compound & space group & system & functional & remark & result \\
\hline
HfS$_{2}$ (hafnium disulfide) & R$\bar{3}$m & Hf vacancy, growth conditions most conducive to defect formation & ML-r2SCAN+rVV10 with HSE06 band edges & further charges may be stable & formation energy ΔE$_{f}$ with the Fermi level at the center of the bandgap 3.34 eV \\
BeSe (beryllium selenide) & F$\bar{4}$3m & substitutional Cu impurity at the Be site, growth conditions most conducive to defect formation & ML-r2SCAN with HSE06 band edges & further charges may be stable & formation energy ΔE$_{f}$ with the Fermi level at the center of the bandgap 0.17 eV \\
In$_{4}$Al$_{2}$S$_{9}$ & P6$_{3}$cm & antisite In on the Al sublattice, growth conditions most conducive to defect formation & ML-r2SCAN+rVV10 with HSE06 band edges & further charges may be stable & formation energy ΔE$_{f}$ with the Fermi level at the center of the bandgap 0.05 eV \\
SrSnTeO6 & P312 & Ca on Sr's site, in the growth that favours it most & ML-r2SCAN with HSE06 band edges & further charges may be stable & formation energy ΔE$_{f}$ with the Fermi level at the center of the bandgap 0.28 eV \\
Zn$_{2}$Si$_{2}$As$_{3}$P & C2 & substitutional Ta impurity at the Si site, growth conditions most conducive to defect formation & ML-r2SCAN with HSE06 band edges & further charges may be stable & formation energy ΔE$_{f}$ with the Fermi level at the center of the bandgap 2.41 eV \\
MgCN2 & P63/mmc & interstitial Li, in the growth that favours it most & ML-r2SCAN with HSE06 band edges & further charges may be stable & formation energy ΔE$_{f}$ with the Fermi level at the center of the bandgap 1.20 eV \\
BaSr$_{2}$F$_{6}$ & I4/mmm & H in an interstitial position, growth conditions most conducive to defect formation & ML-r2SCAN with HSE06 band edges & further charges may be stable & formation energy ΔE$_{f}$ with the Fermi level at the center of the bandgap 1.34 eV \\
Mg$_{2}$SnSiP$_{4}$ & I$\bar{4}$ & substitutional Li impurity at the Mg site, growth conditions most conducive to defect formation & ML-r2SCAN with HSE06 band edges & further charges may be stable & formation energy ΔE$_{f}$ with the Fermi level at the center of the bandgap 0.65 eV \\
Cu$_{2}$CdGeSe$_{2}$Te$_{2}$ & C2 & Cd vacancy, growth conditions most conducive to defect formation & ML-r2SCAN with HSE06 band edges & further charges may be stable & formation energy ΔE$_{f}$ with the Fermi level at the center of the bandgap 0.81 eV \\
ordered Sc$_{0.25}$Ga$_{0.75}$N & Amm2 & substitutional Co impurity at the N site & an ML model of the study of a defect (r2SCAN, against HSE06's band edges) & further charges may be stable & formation energy of the defect with the Fermi level at mid-gap, under growth conditions that favour it 2.90 eV \\
Sr$_{3}$As$_{4}$ & Fdd2 & substitutional Ge impurity at the As site, growth conditions most conducive to defect formation & ML-r2SCAN+rVV10 with HSE06 band edges & further charges may be stable & formation energy ΔE$_{f}$ with the Fermi level at the center of the bandgap 1.00 eV \\
BaGaF$_{5}$ & P2$_{1}$2$_{1}$2$_{1}$ & substitutional Al impurity at the Ga site, growth conditions most conducive to defect formation & ML-r2SCAN with HSE06 band edges & further charges may be stable & formation energy ΔE$_{f}$ with the Fermi level at the center of the bandgap -0.31 eV \\
Hf3TiO8 & I-42m & N on O's site, in the growth that favours it most & ML-r2SCAN with HSE06 band edges & further charges may be stable & formation energy ΔE$_{f}$ with the Fermi level at the center of the bandgap 1.59 eV \\
AgCuIn$_{2}$S$_{4}$ & I$\bar{4}$2m & substitutional F impurity at the S site, growth conditions most conducive to defect formation & ML-r2SCAN with HSE06 band edges & further charges may be stable & formation energy ΔE$_{f}$ with the Fermi level at the center of the bandgap 0.93 eV \\
YNbO$_{4}$ (yttrium niobate) & I4$_{1}$/amd & Y self-interstitial, growth conditions most conducive to defect formation & ML-r2SCAN with HSE06 band edges & further charges may be stable & formation energy ΔE$_{f}$ with the Fermi level at the center of the bandgap 1.07 eV \\
BeCdGe$_{2}$As$_{4}$ & I$\bar{4}$ & Ag in an interstitial position & an ML model of the study of a defect (r2SCAN, against HSE06's band edges) & further charges may be stable & formation energy of the defect with the Fermi level at mid-gap, under growth conditions that favour it 1.88 eV \\